Machine-learning estimates, not calculations

Q: What does estimated r2SCAN+rVV10 give for a film of K(110) on PtCoO2(11−20) (remark: this method has passed no lab check, and failed one on pairs that react)?
A: The work of separation (WoS) is 1.3 J m⁻².

Q: What does estimated r2SCAN+rVV10 give for a tetragonal PrOBr(001)/hexagonal SrIn2P2(0001) stack?
A: The work of interfacial separation is 0.5 J m⁻².